Estimated by a model fitted to DFT

A15 Cr$_{3}$Si(110) on top of cubic Laves phase NdPt$_{2}$(110) by ML-estimated r²SCAN+rVV10 => work of separation per unit area 4.21 J/m²
cubic NiAl(110) on top of AlB2-type YSi$_{2}$(11$\bar{2}$0) by ML-estimated r²SCAN+rVV10 => work of separation per unit area 2.11 J/m²